Properties predicted by machine learning for known or invented materials (not simulated directly):

crystal  symmetry  functional  remark  result
In3Ni2La2  C2/m, #12  ML-DFT-r2SCAN  -  real part ε1 of the complex permittivity for 633 nm light -1.6
Mg2Sr6Ba  C2/m, #12  ML-DFT-r2SCAN  -  smallest eigenvalue of the unscreened plasma frequency tensor 2.28 eV
Pt31SnInS33  C2221, #20  ML-r²SCAN+rVV10  -  C44 29.2 GPa
Nb4Pa3Si2PC2  P-1, #2  ML-DFT-r2SCAN  -  C33 290 GPa
Ga3Ir2  P-3m1, #164  ML-DFT-r2SCAN  -  spin polarization ratio at the Fermi energy (absolute value) 9.8 %
CrAgGe2O6  P21/c, #14  ML-r²SCAN+U shifted to the HSE06 gap  -  estimated excess of the optical onset over the energy gap 0.523 eV
ReAlSi  I4mm  ML-r²SCAN shifted to the HSE06 gap + spin-orbit coupling  -  direct-transition absorption coefficient α(589 nm) 6.8 per μm
SiSc3  P63/mmc, #194  ML-DFT-r2SCAN  -  density of states at the Fermi energy 0.667 per eV per atom
Ti3Ag2Ir4Pt3  P4/mmm  ML-DFT-r2SCAN  -  bulk modulus B 229 GPa
Co3MnCa2Ge4  Cmc21, #36  ML-DFT-r2SCAN  -  total density of states (TDOS) at EF 0.480 per eV per atom
Sc6As3O2S  Pm  ML-DFT-r2SCAN  -  interband ε2 averaged over 800–2500 nm 10.2
Sr3TeO6  Pnma, #62  ML-r²SCAN+U  -  crystal density 5.40 g/cc
I4/mmm TiAl3 (112)/P41212 TeO2 (101)  -  ML-r²SCAN+rVV10 with HSE06 band edges  this method failed a lab check  Schottky barrier height for holes 2.63 eV
BiLa15O24  C2, #5  ML-r²SCAN and HSE06  -  maximum e31,f of a clamped film 0.332 C m⁻²
Cr6SnS8  R-3, #148  ML-DFT-r2SCAN  -  crystal binding energy relative to isolated atoms 4.06 eV/atom
NiRu2As2B  P4/mmm  ML-DFT-r2SCAN  -  interband ε2 at 0.5 eV 38.2
Ca2LuW2O12As  I41/a, #88  ML-DFT-r2SCAN  -  average longitudinal optical (LO) phonon energy 55.1 meV
InICl2  P-1  ML-DFT-r2SCAN  -  bandgap (r2SCAN, SOC not included) 2.79 eV
FeRu2Se4  C2/m, #12  ML-DFT-r2SCAN  -  spin polarization ratio at the Fermi level -8 %
Tm2NiAg3PS7  P212121  ML-DFT-r2SCAN  -  energy offset of the second conduction band from the first 0.06 eV
TiZr2Se6  C2/m  ML-r²SCAN+rVV10  -  450 nm reflectance 24.6 %
MgZrNi10  Pmmm  ML-DFT-r2SCAN  -  spin polarization ratio at the Fermi level -49 %
Cu4Y3Si4  Immm, #71  ML-DFT-r2SCAN  -  isochoric specific heat capacity (298 K) 0.395 J/g·K
Rh2CdMnSe4I2  R-3, #148  ML-r²SCAN+rVV10  -  highest zone-center longitudinal optical phonon frequency 252 cm-1
Ir2AuSi4  R-3m  ML-DFT-r2SCAN  -  C11 232 GPa
Fe8Al9Si2C2  Cmmm, #65  ML-DFT-r2SCAN  -  spin polarization ratio at the Fermi energy (absolute value) 0.3 %
Rh3Fe4Zn10Nb  F-43m, #216  ML-DFT-r2SCAN  -  550 nm reflectance 57.5 %
HgZn4Se5  R3m  ML-r²SCAN+rVV10 and r²SCAN  -  maximum thickness-shear-mode (TSM) coupling coefficient k² 0.6 %
MgZrN2  P3  ML-r²SCAN shifted to the HSE06 gap  -  n(589 nm) 2.71
Cs6IBrO2  I-42d  ML-r²SCAN + spin-orbit coupling  -  VB spin-splitting coefficient α 0.0795 eV Å
TaAs4S6Cl5  C2/m, #12  ML-r²SCAN + spin-orbit coupling  -  VB spin-splitting coefficient α 0.0000 eV Å
Cr2NiSrO8  R-3, #148  ML-r²SCAN+U shifted to the HSE06 gap  -  estimated excess of the optical onset over the energy gap 0.088 eV